Properties predicted by machine learning for possibly hypothetical materials (not simulated directly)

Mn$_{2}$SrP$_{2}$ (P-3m1) by ML-r2SCAN+rVV10 => valence-band hole effective mass 0.70 m₀
Cd$_{3}$Mg$_{3}$Po$_{4}$At$_{4}$ (P-43m) by ML-r2SCAN => valence-band hole effective mass 0.95 m₀
Sr-doped Co at 650 K by ML-r2SCAN => Gibbs free energy of grain boundary segregation -1.99 eV
Ca2YFe3O8 (P4/mmm), (100) surface by ML-r2SCAN => ionization potential (IP) 4.65 eV